## Li4PbCrO6 (C2, #5)
ML-HSE06 results
high-frequency dielectric constant ε∞: 4.28

## LaRh (Cmcm, #63), (111) facet
ML-r²SCAN results
surface energy per unit area: 0.94 J m⁻²

## ordered AlAs0.5P0.5 (P3m1, #156), point defect V_P
ML-r2SCAN+rVV10 with HSE06 band edges results
remark: further charges may be stable
(1+/0) CTL above the VBM: 1.36 eV

## V2CH (P3m1, #156)
ML-PBEsol results
electron-phonon resistivity at 300 K: 10.3 uOhm cm

## LaNbSi (P4/nmm, #129)
ML-r²SCAN results
free-carrier plasma frequency: 3.18 eV

## CoAs/α-Ga2O3(0001) Schottky contact
ML-r2SCAN with HSE06 band edges results
remark: this method failed a lab check
n-type barrier height: 1.87 eV

## Si0.65La0.35O0.51N0.87 glass
ML-r2SCAN with HSE06's shift results
remark: a learned potential made the glass; this method failed a lab check
predicted optical band gap (Tauc): 4.03 eV

## Li2Ta4Al3Fe3Ge (P4/mmm, #123), (111) facet
ML-r²SCAN results
workfunction: 3.88 eV

## SnS2 monolayer/Tl(0001) interface
ML-r2SCAN+rVV10 with HSE06 band edges results
remark: this method failed a lab check
n-type barrier height: 0.15 eV

## RhPt3 (I4/mmm, #139), Pt_Rh–Rh_Pt double antisite, charge: 0
ML-r²SCAN results
formation energy of a pair of neighbouring anti-site defects: 0.12 eV

## Cu2LaGaO4 (P-3m1), O vacancy
ML-r2SCAN with HSE06 band edges results
remark: further charges may be stable
(1+/0) CTL above the VBM: 1.06 eV

## Sc6In2C (Fm-3m), (100) surface
ML-r²SCAN results
surface energy per unit area: 1.30 J m⁻²

## MnSn3O8 (Cmmm)
ML-r2SCAN+U results
modulus of rigidity (G): 105 GPa

## In0.5Ga0.5As/In0.875Al0.125As0.8125P0.1875 on GaAs(001)
ML-HSE06 with spin–orbit coupling results
remark: this method failed a lab check
barrier height for electrons going from In0.5Ga0.5As to In0.875Al0.125As0.8125P0.1875: 0.02 eV

## Ca5In2GaCu5Ir2 (P2, #3)
ML-r²SCAN results
predicted electronic band gap: 0.00 eV

## V3Pt/Si(111) Schottky contact
ML-r2SCAN with HSE06 band edges results
remark: this method failed a lab check
n-type barrier height: 0.50 eV